{"formula": "Nb(110) bonded to MgO(001)", "xc": "ML-r2SCAN+rVV10 with HSE06 band edges", "electron barrier [eV]": 2.6}
{"formula": "Al(001) bonded to ZnWO₄(010)", "xc": "ML-r2SCAN+rVV10 with HSE06 band edges", "electron barrier [eV]": 0.3}
{"formula": "In(101) bonded to YAlO₃(001)", "xc": "ML-r2SCAN+rVV10 with HSE06 band edges", "electron barrier [eV]": 3.2}
{"formula": "Ni(111) bonded to PbF₂(111)", "xc": "ML-r2SCAN+rVV10 with HSE06 band edges", "electron barrier [eV]": 2.4}
{"formula": "Pt(111) bonded to KBr(001)", "xc": "ML-r2SCAN+rVV10 with HSE06 band edges", "electron barrier [eV]": 3.1}
{"formula": "Ni(111) bonded to zinc blende-type SiC(110)", "xc": "ML-r2SCAN+rVV10 with HSE06 band edges", "electron barrier [eV]": 0.7}
{"formula": "Ni(111) bonded to TeO₂(100)", "xc": "ML-r2SCAN+rVV10 with HSE06 band edges", "electron barrier [eV]": 2.0}
{"formula": "Ga(010) bonded to MoO₃(100)", "xc": "ML-r2SCAN+rVV10 with HSE06 band edges", "electron barrier [eV]": 0.3}
{"formula": "V(110) bonded to BaSO₄(001)", "xc": "ML-r2SCAN+rVV10 with HSE06 band edges", "electron barrier [eV]": 2.7}
{"formula": "Cd(0001) bonded to corundum-type Al₂O₃(011̄2)", "xc": "ML-r2SCAN+rVV10 with HSE06 band edges", "electron barrier [eV]": 3.7}
{"formula": "In(101) on Bi2O3(010) (bismite structure)", "xc": "ML-r2SCAN+rVV10 with HSE06 band edges", "electron barrier [eV]": 1.0}
{"formula": "Au(111) bonded to Ca-terminated CaTiO₃(010)", "xc": "ML-r2SCAN+rVV10 with HSE06 band edges", "electron barrier [eV]": 2.1}
{"formula": "Tl(0001) on MgO(001) (rock salt structure)", "xc": "ML-r2SCAN+rVV10 with HSE06 band edges", "electron barrier [eV]": 3.4}
{"formula": "Mo(110) bonded to CeO₂(110)", "xc": "ML-r2SCAN+rVV10 with HSE06 band edges", "electron barrier [eV]": 0.6}
{"formula": "Cu(111) on LiYF4(112) (scheelite structure)", "xc": "ML-r2SCAN+rVV10 with HSE06 band edges", "electron barrier [eV]": 4.3}
{"formula": "Cu(001) bonded to tetragonal zirconia-type ZrO₂(001)", "xc": "ML-r2SCAN+rVV10 with HSE06 band edges", "electron barrier [eV]": 1.1}